(10-10) Dy3InSe2 surface (P-3m1)
functional: ML-r2SCAN
adsorption energy of H by r2SCAN: -0.69 eV

(001) V2Pd3Si3 surface (Immm)
functional: an ML model of the study of adsorption in HSE06+D4 (starting from r2SCAN's structures)
adsorption energy of H by HSE06+D4: -0.25 eV

(11-21) RuNiAs surface (P-62m)
functional: ML-RPBE
adsorption energy of CO by RPBE: -2.06 eV

(100) Y5Sc5Si6 surface (Amm2)
functional: ML-RPBE
adsorption energy of C by RPBE: 1.27 eV